InZrPt2 (Cmcm); ML-r2SCAN; crystallographic density Dx: 13.2 g cm⁻³
SnCN2 (Pmn2_1); ML-r2SCAN; crystallographic density Dx: 4.39 g cm⁻³
BaMnTeO6 (P2/m); ML-r2SCAN; crystallographic density Dx: 5.20 g cm⁻³
In4Zr3Ti (P4/mmm); ML-r2SCAN; crystallographic density Dx: 7.62 g cm⁻³
Li3Bi5As6O24 (R3); ML-HSE06; crystallographic density Dx: 5.69 g cm⁻³
TaFe7 (I4/mmm); ML-r2SCAN; crystallographic density Dx: 9.5 g cm⁻³
ThUBaO6 (P4_2/m); ML-r2SCAN; crystallographic density Dx: 8.07 g cm⁻³
Mg16Zn7GeSi8O32 (Cm); ML-r²SCANh; crystallographic density Dx: 3.67 g cm⁻³